{"formula": "triclinic Hf4MgTi3Ag4", "sg": "No. 2", "xc": "ML-r²SCAN", "predicted VBM–CBM gap [eV]": 0.00}
{"formula": "HoScGa", "sg": "Pnma", "xc": "ML-r²SCAN", "remark": "4f levels left out", "predicted VBM–CBM gap [eV]": 0.00}
{"formula": "Pa4CaZn", "sg": "P4/mmm", "xc": "ML-r²SCAN", "predicted VBM–CBM gap [eV]": 0.00}
{"formula": "monoclinic MgAl2Te2S2", "sg": "No. 5", "xc": "ML-r2SCAN+rVV10", "predicted VBM–CBM gap [eV]": 2.70}